Rough figures, taken from calculations and perturbed at random.

The entry for In for Si in plane 1 (site 1, with 3 Ti and 3 Si as neighbours) at a contact of amorphous Ti0.50Si0.50 on Si, sample 11 records the approximate r²SCAN (Ansatz, unrelaxed) segregation energy relative to the bulk as -1.11 eV.
For a system consisting of substitutional Zn on the Al or Ga site at the AlAs/GaAs(001) heterointerface (sheet concentration of 0.78×10¹⁴ atoms/cm²), the approximate r²SCAN ΔE_seg (AlAs bulk → interface) is -0.29 eV.
Entry for substitutional Tl on the Ge site at the GaAs/Ge(110) interface (sheet concentration of 1.46×10¹⁴ atoms/cm²): approximate r²SCAN energy at the substitutional site in the second Ge atomic layer relative to the main interface site = 0.1 eV.
For the V_O defect in wurtzite BeO (P6_3mc) (remark: some electrons of v_O(-4) may be the host's own; v_O(-4) has rearranged away from the named sites; v_O(-4) may not be converged; the host may rearrange around v_O(-4)), the approximate HSE06 (4-/2-) thermodynamic transition level above the valence band edge is about 8.60 eV.
For B_Ga-C_Ga in GaN, we find the approximate HSE06 Eb for neutral defects (energy cost of separating the pair) to be 0.79 eV.
Approximate HSE06 predicts the ΔE_seg (Al0.25Ga0.75As bulk → interface) for N in place of As at the interface of Al0.25Ga0.75As on GaAs(001) (1.56×10¹⁴ per cm²) to be about -0.01 eV.
If you need the metastable (2-/-) thermodynamic transition level above the valence band edge for Mg_Hf-Y_Zr in HfZrO4 (Pc, atomically ordered alloy), approximate r²SCAN gives about 0.43 eV.
This section concerns the junction between In0.5625Ga0.4375As0.75Sb0.25 and AlAsSb (Sb fraction 0.9375), strained to InAs (001), whose barrier height for holes going from the first layer to the second layer in approximate HSE06 + spin-orbit coupling is 0.06 eV.
For the hole Schottky barrier for Hf5Ge3 on Si(001), the approximate r²SCAN with HSE06 band edges value is about 0.60 eV.
For the Eb for neutral defects (energy cost of separating the pair) for V_O-H_i in α-quartz SiO2, the approximate HSE06 value is about 1.2 eV.
Our approximate HSE06 estimate of the ΔE_seg (InP bulk → interface) for an interstitial hydrogen atom at the interface of In0.5Ga0.5As grown on (001)-oriented InP (sheet concentration of 1.43×10¹⁴ atoms/cm²) is about 0.0 eV.
The ΔE_seg (AlAs bulk → interface) obtained with approximate r²SCAN for C in place of As at the interface of AlAs on GaAs(001) (0.78×10¹⁴ per cm²) is about -0.13 eV.
